formula & method & ΔE$_{v}$ (film relative to the substrate) [eV] \\
\hline
film of rhombohedral CsICl$_{2}$(11-20) on rhombohedral GeSb$_{2}$Te$_{4}$(0001) & ML-r2SCAN+rVV10 with HSE06 band edges & -1.86 \\